Rough figures, taken from calculations and perturbed at random

According to approximate HSE06 hybrid DFT, Hf-site La next to Hf-site La in m-hafnium oxide (remark: the host may rearrange around La_Hf–La_Hf(+1); a lower state of La_Hf–La_Hf(+1) may be missing; the host may rearrange around La_Hf(+1)) has a binding energy (positive if they attract) (La_Hf(0) + La_Hf(+1) → La_Hf–La_Hf(+1)) of 0.93 eV.